Surrogate-model predictions

With estimated r2SCAN+rVV10, we obtain for cubic Pd$_3$Sn(100) covered by hexagonal Ta$_3$AlC$_2$(0001) a work of interfacial separation of 4.89 J m⁻².
Calculations on C40 NbGe$_2$(0001) covered by cubic Ba$_3$SnO(111) with estimated r2SCAN+rVV10 yield a work of interfacial separation of 1.77 J m⁻².
With estimated r2SCAN+rVV10, we obtain for cubic Mo$_3$Ga(100) covered by fcc Al(111) a work of interfacial separation of 4.11 J m⁻².
With estimated r2SCAN+rVV10, we obtain for the Al(001)/HfGeO$_4$(112) interface (remark: this method failed a lab check: a work of adhesion's change between two substrates) a work of separation (WoS) of 1.95 J m⁻².
With estimated r2SCAN+rVV10, we obtain for hcp Os(0001) covered by cubic Nb$_3$Pt(111) a work of interfacial separation of 5.16 J m⁻².
With estimated r2SCAN+rVV10, we obtain for hexagonal MgTe(11$\bar{2}$0) covered by orthorhombic K$_2$Se$_3$(010) a work of interfacial separation of 0.51 J m⁻².
Calculations on P42/mnm TiO2(110) on Pnma BaH2(001) with estimated r2SCAN+rVV10 yield a work of interfacial separation of 0.97 J m⁻².
Calculations on rhombohedral ScCl$_3$(0001) covered by hexagonal Mg(10$\bar{1}$0) with estimated r2SCAN+rVV10 (remark: this method failed a lab check: work of separation) yield a work of interfacial separation of 0.16 J m⁻².
With estimated r2SCAN+rVV10, we obtain for the CuZn(110)/ScPO$_4$(100) interface (remark: this method failed a lab check: a work of adhesion's change between two substrates) a work of separation (WoS) of 0.59 J m⁻².
Calculations on cubic SrO(100) covered by tetragonal BaMoO$_4$(001) with estimated r2SCAN+rVV10 yield a work of interfacial separation of 0.49 J m⁻².
With estimated r2SCAN+rVV10, we obtain for TiO$_2$(112) [I4$_1$/amd] covered by tetragonal Zr$_2$Si(101) (remark: this method failed a lab check: work of separation) a work of interfacial separation of 2.22 J m⁻².
Calculations on cubic ThN(100) covered by B2 YAg(111) with estimated r2SCAN+rVV10 yield a work of interfacial separation of 1.85 J m⁻².
Calculations on tetragonal CuAu(101) covered by pyrite-type PdAs$_2$(100) with estimated r2SCAN+rVV10 yield a work of interfacial separation of 1.83 J m⁻².
With estimated r2SCAN+rVV10, we obtain for Sb(0001) on C(110) (diamond structure) (remark: this method failed its lab check) a work of separation (WoS) of 1.81 J m⁻².
With estimated r2SCAN+rVV10, we obtain for tetragonal Ti$_3$Ge(110) covered by orthorhombic Ni$_2$Ge(100) a work of interfacial separation of 3.23 J m⁻².
With estimated r2SCAN+rVV10, we obtain for orthorhombic MoO$_3$(100) covered by B2 PrMg(110) (remark: this method failed a lab check: work of separation) a work of interfacial separation of 4.08 J m⁻².
With estimated r2SCAN+rVV10, we obtain for Ru(0001) on MgF2(100) (rutile structure) (remark: this method failed a lab check: a work of adhesion's change between two substrates) a work of separation (WoS) of 0.52 J m⁻².
Calculations on cubic YIr$_2$(100) covered by cubic LaSn$_3$(100) with estimated r2SCAN+rVV10 yield a work of interfacial separation of 2.81 J m⁻².
With estimated r2SCAN+rVV10, we obtain for Pm-3m PdCu3(110) on P63/mmc C(0001) a work of interfacial separation of 0.68 J m⁻².
Calculations on TiAl(101) on IrO2(101) (rutile structure) with estimated r2SCAN+rVV10 (remark: this method has passed no lab check, and failed one on pairs that react) yield a work of separation (WoS) of 5.21 J m⁻².
Calculations on cubic NaCl(100) covered by fcc Ni(100) with estimated r2SCAN+rVV10 (remark: this method failed a lab check: work of separation) yield a work of interfacial separation of 0.51 J m⁻².
Calculations on the Ir(111)/WO$_3$(001) interface with estimated r2SCAN+rVV10 (remark: this method failed a lab check: a work of adhesion's change between two substrates) yield a work of separation (WoS) of 0.71 J m⁻².
Calculations on rhombohedral RbSmS$_2$(10$\bar{1}$4) covered by cubic LaSe(100) with estimated r2SCAN+rVV10 (remark: this method failed a lab check: work of separation) yield a work of interfacial separation of 1.26 J m⁻².
Calculations on P63/mmc Sm(0001) on Fm-3m ScS(100) with estimated r2SCAN+rVV10 yield a work of interfacial separation of 1.53 J m⁻².